Rough figures, taken from calculations and perturbed at random

The S_O-S_O pair in monoclinic HfO2 was studied in approximate HSE06 (remark: a level of S_O–S_O may be missing), where its binding energy (positive if they attract) (S_O(+2) + S_O(+2) → S_O–S_O(+4)) equals 0.56 eV.